Surrogate-model predictions

{"compound": "BaAgP(101̄0) (P6₃/mmc) grown on AlSb(100) (F4̄3m)", "method": "surrogate r²SCAN+rVV10", "work per unit area to separate the interface into two free surfaces [J m⁻²]": 1.34}
{"compound": "Tl(0001)/Sc-ended aluminium diboride-structured ScB₂(0001)", "method": "surrogate r²SCAN+rVV10", "remark": "this method has passed no lab check, and failed one on pairs that react", "reversible work per unit area to separate the interface into two free surfaces [J m⁻²]": 1.85}
{"compound": "Ba₃In₂O₆(001) (I4/mmm) grown on UO₃(100) (Pm3̄m)", "method": "surrogate r²SCAN+rVV10", "work per unit area to separate the interface into two free surfaces [J m⁻²]": 1.23}
{"compound": "Ca(111) (Fm3̄m) grown on RbHoO₂(0001) (R3̄m)", "method": "surrogate r²SCAN+rVV10", "remark": "this method failed a lab check: work of separation", "work per unit area to separate the interface into two free surfaces [J m⁻²]": 0.17}
{"compound": "CuSe₂(010) (Pnnm) grown on RbAlF₄(001) (P4/mbm)", "method": "surrogate r²SCAN+rVV10", "remark": "this method failed a lab check: work of separation", "work per unit area to separate the interface into two free surfaces [J m⁻²]": 0.16}
{"compound": "Ti(101̄0) (P6₃/mmc) grown on HfW₂(111) (Fd3̄m)", "method": "surrogate r²SCAN+rVV10", "work per unit area to separate the interface into two free surfaces [J m⁻²]": 5.61}
{"compound": "Fdd2 PtF4(010) on P4/nmm TmOI(001)", "method": "surrogate r²SCAN+rVV10", "work per unit area to separate the interface into two free surfaces [J m⁻²]": 0.21}
{"compound": "P-3m1 La2O3(0001) on R-3m KErTe2(10-11)", "method": "surrogate r²SCAN+rVV10", "work per unit area to separate the interface into two free surfaces [J m⁻²]": 0.55}
{"compound": "MoC(101̄1) (P6̄m2) grown on Co₂AlSi₂(011̄1) (P3̄m1)", "method": "surrogate r²SCAN+rVV10", "work per unit area to separate the interface into two free surfaces [J m⁻²]": 3.66}
{"compound": "Mo₃Si(111) (Pm3̄n) grown on TaRu(110) (P4/mmm)", "method": "surrogate r²SCAN+rVV10", "work per unit area to separate the interface into two free surfaces [J m⁻²]": 4.73}
{"compound": "Yb(111) (Fm3̄m) grown on Bi₂Ru₂O₇(111) (Fd3̄m)", "method": "surrogate r²SCAN+rVV10", "work per unit area to separate the interface into two free surfaces [J m⁻²]": 3.84}
{"compound": "Be(0001) (P6₃/mmc) grown on Al₂O₃(0001) (R3̄c)", "method": "surrogate r²SCAN+rVV10", "remark": "this method failed a lab check: work of separation", "work per unit area to separate the interface into two free surfaces [J m⁻²]": 0.87}
{"compound": "Pm-3m ScRh3(111) on P63/mmc Lu(0001)", "method": "surrogate r²SCAN+rVV10", "work per unit area to separate the interface into two free surfaces [J m⁻²]": 4.22}
{"compound": "Pd₂B(110) (Pnnm) grown on Cs₂SnCl₆(111) (Fm3̄m)", "method": "surrogate r²SCAN+rVV10", "remark": "this method failed a lab check: work of separation", "work per unit area to separate the interface into two free surfaces [J m⁻²]": 0.57}
{"compound": "BaSnO₃(110) (Pm3̄m) grown on HfSe₃(101̄) (P2₁/m)", "method": "surrogate r²SCAN+rVV10", "work per unit area to separate the interface into two free surfaces [J m⁻²]": 0.89}
{"compound": "LaS(100) (Fm3̄m) grown on BaTiO₃(010) (Amm2)", "method": "surrogate r²SCAN+rVV10", "remark": "this method failed a lab check: work of separation", "work per unit area to separate the interface into two free surfaces [J m⁻²]": 1.41}
{"compound": "LaAsTe(001) (Pnma) grown on TiS₃(001) (P2₁/m)", "method": "surrogate r²SCAN+rVV10", "work per unit area to separate the interface into two free surfaces [J m⁻²]": 0.49}
{"compound": "YIr₂(110) (Fd3̄m) grown on Y₂O₃(110) (Ia3̄)", "method": "surrogate r²SCAN+rVV10", "remark": "this method failed a lab check: work of separation", "work per unit area to separate the interface into two free surfaces [J m⁻²]": 1.9}
{"compound": "Pt₃Sn(111)/molybdenum disilicide-structured MoSi₂(001)", "method": "surrogate r²SCAN+rVV10", "remark": "this method has passed no lab check, and failed one on pairs that react", "reversible work per unit area to separate the interface into two free surfaces [J m⁻²]": 3.56}
{"compound": "Zr(0001)/monoclinic tungsten trioxide-structured WO₃(001)", "method": "surrogate r²SCAN+rVV10", "remark": "this method failed a lab check: a work of adhesion's change between two substrates", "reversible work per unit area to separate the interface into two free surfaces [J m⁻²]": 3.44}
{"compound": "Hf₅Ge₃(101̄0) (P6₃/mcm) grown on Si₃Ge(112) (P4̄m2) [diamond structure (110)]", "method": "surrogate r²SCAN+rVV10", "remark": "this method failed a lab check: work of separation", "work per unit area to separate the interface into two free surfaces [J m⁻²]": 3.46}
{"compound": "In(101) (I4/mmm) grown on Ni₂In₃(101̄0) (P3̄m1)", "method": "surrogate r²SCAN+rVV10", "work per unit area to separate the interface into two free surfaces [J m⁻²]": 1.94}
{"compound": "P4/mmm TiAl(001) on R-3m Ba3As2O8(0001)", "method": "surrogate r²SCAN+rVV10", "remark": "this method failed a lab check: work of separation", "work per unit area to separate the interface into two free surfaces [J m⁻²]": 0.36}
{"compound": "Ca(111)/orthorhombic perovskite-structured YAlO₃(001)", "method": "surrogate r²SCAN+rVV10", "remark": "this method failed a lab check: a work of adhesion's change between two substrates", "reversible work per unit area to separate the interface into two free surfaces [J m⁻²]": 1.15}
{"compound": "NbGe₂(101̄1) (P6₂22) grown on Nb₂AlC(0001) (P6₃/mmc)", "method": "surrogate r²SCAN+rVV10", "work per unit area to separate the interface into two free surfaces [J m⁻²]": 4.18}
{"compound": "Im-3 IrAs3(110) on Fm-3m SrCl2(110)", "method": "surrogate r²SCAN+rVV10", "work per unit area to separate the interface into two free surfaces [J m⁻²]": 0.62}
{"compound": "Al(001)/B-type pentoxide-structured Nb₂O₅(111)", "method": "surrogate r²SCAN+rVV10", "remark": "this method failed a lab check: a work of adhesion's change between two substrates", "reversible work per unit area to separate the interface into two free surfaces [J m⁻²]": 1.37}
{"compound": "Pt₂Ge₃(100) (Pnma) grown on YNiBi(110) (F4̄3m)", "method": "surrogate r²SCAN+rVV10", "remark": "this method failed a lab check: work of separation", "work per unit area to separate the interface into two free surfaces [J m⁻²]": 2.29}
{"compound": "P63/mmc NbSe2(0001) on R-3m BaSiF6(11-20)", "method": "surrogate r²SCAN+rVV10", "remark": "this method failed a lab check: work of separation", "work per unit area to separate the interface into two free surfaces [J m⁻²]": 0.22}
{"compound": "I4/mmm In(110) on Cmcm CaAg(010)", "method": "surrogate r²SCAN+rVV10", "work per unit area to separate the interface into two free surfaces [J m⁻²]": 1.46}
{"compound": "CdS(101̄0) (P6₃mc) grown on RbTmS₂(0001) (R3̄m)", "method": "surrogate r²SCAN+rVV10", "work per unit area to separate the interface into two free surfaces [J m⁻²]": 0.35}
{"compound": "Cd(0001)/B-ended aluminium diboride-structured YB₂(0001)", "method": "surrogate r²SCAN+rVV10", "remark": "this method has passed no lab check, and failed one on pairs that react", "reversible work per unit area to separate the interface into two free surfaces [J m⁻²]": 2.15}